Predictions of a model fitted to DFT

Task: estimate the ML-DFT-r2SCAN result for MnNi4Cu in F-43m.
Answer: formation enthalpy -0.05 eV/atom

Task: estimate the ML-DFT-r2SCAN result for Mg2CdO3 in Cc (at 300 K).
Answer: lattice thermal conductivity κ_pure of isotopically pure material 16.1 W m⁻¹ K⁻¹

Task: estimate the ML-r2SCAN+rVV10 with HSE06 band edges result for monoclinic tantalum pentoxide (110)/rhombohedral cadmium cyanamide (011̄2).
Answer: valence-band offset (Ta₂O₅ minus CdCN₂) -1.36 eV

Task: estimate the ML-DFT-HSE06 result for Ba₇CaMn₃Ru₅O₂₄ in Cm.
Answer: predicted bandgap energy 1.47 eV